Cd2Sr3O4Cl2 (P4/mbm, tetragonal) by ML-r²SCAN+U → electron effective mass 0.38 mₑ
single-layer PdSe2/Zn(10-10) by ML-r²SCAN+rVV10 with HSE06 band edges (remark: this method failed a lab check) → electron Schottky barrier 0.78 eV
KCN3 (P-1) by ML-HSE06 (remark: without LO-TO splitting) → highest phonon wavenumber at q = 0 (without LO–TO splitting) 2160 cm⁻¹
TiTe2 (R3m, rhombohedral) by ML-r²SCAN+rVV10 → modulus of rigidity 18.2 GPa
Ba2Ir2Mg4Al (I4/mmm) by ML-r2SCAN → E_form -0.30 eV atom⁻¹
S0.33As0.25Ge0.21Si0.14Se0.07 glass by an ML model of a learned potential → mass density ρ_m 3.29 g/cm³
SiTe2 (I-42d), (101) surface, from the bulk band edges by ML-r²SCAN+rVV10 → E_vac − E_VBM 5.53 eV
carbon in iridium at 400 K by ML-r2SCAN → grain-boundary segregation free energy ΔG_seg -1.24 eV